These calculated values have been blurred a little, so none is exact

crystal	symmetry	case	theory	remark	result
monoclinic HfO2	P21/c	Nb on Hf's site next to a vacancy of O	approximate HSE06	-	binding energy (isolated defects minus complex) for (Nb_Hf–V_O)′′′ from Nb_Hf′ + V_O′′ 0.63 eV
4H-silicon carbide	-	Sb–vacancy pair moving on the Si sublattice, charge state -2, unpaired electrons: 1	approximate r2SCAN	-	migration barrier at least along [1 2 0] 2.8 eV
gallium nitride	-	complex of a vacancy on the Ga sublattice and C incorporated on the Ga sublattice	approximate HSE06	-	binding energy (isolated defects minus complex) for (C_Ga–V_Ga)′ from C_Ga^• + V_Ga′′ 2.29 eV
silicon	-	complex of the C interstitial and substitutional Pt	approximate HSE06	Pt_Si–C_i can rearrange into a lower defect; at or just beyond a band edge in HSE06	(-/2-) defect level below the bottom of the conduction band -0.18 eV
low quartz (silica)	-	complex of the Cu interstitial and C incorporated on the O sublattice	approximate HSE06	-	acceptor ionization energy (0/-) 5.54 eV
zinc oxide	-	complex of Sn incorporated on the Zn sublattice and Ag incorporated on the Zn sublattice	approximate HSE06	at or just beyond a band edge in HSE06	donor ionization energy (+/0) -0.53 eV
aluminum nitride	-	complex of Y incorporated on the Al sublattice and C incorporated on the N sublattice	approximate HSE06	-	(3+/0) defect level above the top of the valence band 0.38 eV
hafnon (hafnium silicate)	-	complex of antisite Si on the Hf sublattice and P incorporated on the Si sublattice	approximate HSE06	P_Si–Si_Hf(-4) may not be converged; the host may rearrange around P_Si–Si_Hf(-4)	(-/4-) defect level above the top of the valence band 5.55 eV
C	Fd-3m	Co migration by the interstitial mechanism, diamond-cubic, charge 0, unpaired electrons: 1	approximate r2SCAN	-	E_mig for 3D diffusion 0.47 eV
corundum alumina	-	Mg–vacancy pair moving on the Al sublattice, charge state -4	approximate r2SCAN	1 of the search's elastic bands or relaxations gave no result, which could hide a lower path; The guest and the vacancy have formal charges of one sign, so they may repel, and be kept together only by the definition	barrier to migration along the (0 0 1) plane 2.49 eV